Predictions of a model fitted to DFT for known or invented materials (not calculations)

Calculations on tetragonal ZrO2(100) on top of rhombohedral SbI3(10-11) with ML-r²SCAN+rVV10 yield a minimum distance across the interface d_min of 2.13 Å.
Calculations on orthorhombic OsAs2(101) on top of hexagonal MoSe2(0001) with ML-r²SCAN+rVV10 yield a minimum distance across the interface d_min of 2.72 Å.
With ML-r²SCAN+rVV10, we obtain for cubic Ag(100) on top of tetragonal CuGaSe2(110) a minimum distance across the interface d_min of 2.57 Å.
With ML-r²SCAN+rVV10, we obtain for C2/c BiVO4(11-1) on P3121 BaZnO2(01-12) a minimum distance across the interface d_min of 1.99 Å.